Surrogate-model predictions

Compound; Theory; Work of separation [J/m²]
hexagonal Zr5Si3(10-10) on top of cubic YZn(110); ML-r2SCAN+rVV10; 2.75